This document contains no calculations or measurements, only machine-learned estimates of what each named method would give. Some random noise has been added.

The ML-predicted HSE06 number for the pairing energy (isolated neutral defects minus neutral pair, positive if bound) of As substituting for Ge next to interstitial Na in germanium is 0.32 eV.
The segregation energy (energy change on moving the dopant from inside the semiconductor to its most stable interface site) obtained with ML-predicted r2SCAN for Nb (bcc) on Si(110) with As at a site normally held by Si at the interface (remark: an idealized interface) is -0.95 eV.
The entry for the As-on-Si substitution at the interface of Si(001) with an overlayer of Ni4B3 (remark: an idealized interface) records the ML-predicted r2SCAN segregation energy per atom (most stable interface position minus a position inside the semiconductor) as -0.9 eV.
With exchange and correlation described by ML-predicted r2SCAN, the segregation energy (best interface site versus semiconductor bulk, negative values favour pile-up) for substitutional P on the Si site in the interfacial region of Nb3In/Si(111) (remark: an idealized interface) is -0.8 eV.
ML-predicted HSE06 predicts the pair binding energy (neutral charge states, negative if unbound) for Be at a site normally held by Ge as a nearest neighbour of Na substituting for Ge in SiGe, ordered as zinc blende (the real alloy is random) to be 1.2 eV.
Here the bulk-to-interface segregation energy for substitutional Zn on the Si site at the interface of LaSi2 on SiGe(001) (remark: an idealized interface) is given by ML-predicted r2SCAN as -1.2 eV.
With the ML-predicted r2SCAN functional, the separation energy per unit area (after relaxation, impurity kept on the side that minimizes the energy) for Ni(111) deposited over 1.4e15 atoms/cm² of S on AlF3(11-20) (rhombohedral trifluoride structure) (remark: not checked against measurements) works out to about 0.1 J/m².
Density functional theory with ML-predicted r2SCAN puts the solute segregation energy (energy with the dopant at its preferred interface site less that with it in the semiconductor) for the S_Si substitutional defect sitting between the Lu5Si3 (relaxed from COD 7222809) film and the Si(001) surface (remark: an idealized interface) at -3.7 eV.
With the ML-predicted r2SCAN functional, the best-site segregation energy (interface minus semiconductor interior) for the YSi/SiGe(001) interface with an interstitial Mo atom (remark: an idealized interface) works out to -2.5 eV.
The ML-predicted r2SCAN prediction for the separation energy per unit area (after relaxation, impurity kept on the side that minimizes the energy) of Ru(0001) on Si-ended X1 oxyorthosilicate-type La2SiO5(010) with 11.3 C atoms per square nanometre trapped beneath the film (remark: not checked against measurements) is 0.8 J/m2.
The ML-predicted HSE06 number for the neutral-pair binding energy (positive when the pair is more stable than its separate neutral parts) of the 1NN complex of the Al-on-W substitution with one Si atom in place of a host W atom in bulk 2H-WSe2 is 1.29 eV.
The short answer is that the ML-predicted r2SCAN+rVV10 work of separation (relaxed, with the impurity staying on whichever surface gives the lower energy) for an interface holding an amount of S equivalent to 0.20 ML between Cu(111) and Sr-ended SrMoO3(001) (cubic perovskite structure) (remark: this method has passed no lab check, and failed one on pairs that react) is 1.6 J/m².
We report the ML-predicted HSE06 pairwise binding energy for interstitial Mn immediately neighbouring a single Al interstitial in silicon (remark: all defects neutral) as 1.24 eV.
ML-predicted HSE06 | a single Mn atom replacing Ge with an extra O atom between lattice sites as its nearest neighbour in SiGe (F-43m) (remark: all defects neutral) | defect-defect binding energy | 1.1 eV
